* Sr3Pt7Cu2 (R-3m): ML-r²SCAN √⟨v_F²⟩ 3.70 ×10⁵ m/s
* Zr₅Ge₄ (P6₃/mcm, no. 193): ML-r²SCAN √⟨v_F²⟩ 3.89 ×10⁵ m/s